Task: estimate the ML-DFT-r2SCAN result for amorphous Ta50La50 oxide (remark: a learned potential made the glass).
Answer: formation energy per atom (ΔEf) -3.28 eV atom⁻¹

Q: What does ML-r2SCAN+rVV10 give for AlGaAs₂(100) [zincblende (110)] deposited on Sr₄As₂O(001) (remark: this method failed a lab check)?
A: The work of separation is 0.68 J m-2.

Q: What does ML-DFT-HSE06 give for KAgAl2Cl8 (R-3)?
A: The predicted electronic band gap is 5.45 eV.

Q: What does ML-DFT-r2SCAN give for Ca₁₁Zr₃Rh₂W₃Au (P3m1)?
A: The free-carrier plasma frequency is 2.04 eV.

Task: estimate the ML-HSE06 with spin–orbit coupling result for the Zn₀.₁₈₇₅Mg₀.₈₁₂₅S/ZnS₀.₆₈₇₅Se₀.₀₆₂₅Te₀.₂₅ heterojunction on a (001) GaP substrate (remark: this method failed a lab check).
Answer: conduction band offset (ZnS₀.₆₈₇₅Se₀.₀₆₂₅Te₀.₂₅ relative to Zn₀.₁₈₇₅Mg₀.₈₁₂₅S) -0.19 eV

Q: What does ML-DFT-HSE06 give for a N_O center in gallium vanadate (Cmcm) (remark: further charges may be stable)?
A: The (+/0) defect level above the top of the valence band is 1.01 eV.

Task: estimate the ML-DFT-r2SCAN result for garnet-type Sr₃La₂Ge₃O₁₂.
Answer: average electron effective mass 0.46 m_0

Task: estimate the ML-DFT-r2SCAN result for TiAl₄Cr₂Pt₂W₄ (P1̄) (remark: without LO-TO splitting).
Answer: maximum zone-center phonon frequency (no LO-TO splitting) 377 cm⁻¹